# Estimates from a network trained on simulations for real and hypothetical materials (not simulated directly)

With an ML model of the study of a defect (r2SCAN, against HSE06's band edges), we obtain for a Pd atom occupying a Ga lattice site in Ga7BN8 (space group Cm) (remark: further charges may be stable) a defect formation energy at mid-gap under the most favorable growth conditions of 5.56 eV.

Calculations on a Ni atom occupying a Cu lattice site in CuVSe2 (space group I-42d) with an ML model of the study of a defect (r2SCAN, against HSE06's band edges) (remark: further charges may be stable) yield a defect formation energy at mid-gap under the most favorable growth conditions of 0.45 eV.

With ML-r2SCAN with HSE06 band edges, we obtain for a F atom occupying an O lattice site in ZnO (zinc oxide) (space group I4_1) (growth conditions most conducive to defect formation) (remark: further charges may be stable) a ΔH_f (E_F = E_VBM + E_g/2) of -0.73 eV.

With ML-r2SCAN+rVV10 with HSE06 band edges, we obtain for O vacancy in Si2Se3O (space group Cm) (in the growth that favours it most) (remark: further charges may be stable) a ΔH_f (E_F = E_VBM + E_g/2) of 1.01 eV.

With ML-r2SCAN+rVV10 with HSE06 band edges, we obtain for an As atom occupying a S lattice site in BS (boron monosulfide) (space group R-3m) (growth conditions most conducive to defect formation) (remark: further charges may be stable) a ΔH_f (E_F = E_VBM + E_g/2) of 0.72 eV.

With an ML model of the study of a defect (r2SCAN+rVV10, against HSE06's band edges), we obtain for an Al atom occupying a Si lattice site in Ge2SiSe6 (space group C2/c) (remark: further charges may be stable) a defect formation energy at mid-gap under the most favorable growth conditions of 0.11 eV.

Calculations on a Cu interstitial in YF3 (yttrium fluoride) (space group Pnma) with an ML model of the study of a defect (r2SCAN, against HSE06's band edges) (remark: further charges may be stable) yield a defect formation energy at mid-gap under the most favorable growth conditions of 3.51 eV.

Calculations on a F atom occupying a S lattice site in Ga2S3 (gallium(III) sulfide) (space group Imm2) (growth conditions most conducive to defect formation) with ML-r2SCAN with HSE06 band edges (remark: further charges may be stable) yield a ΔH_f (E_F = E_VBM + E_g/2) of 0.83 eV.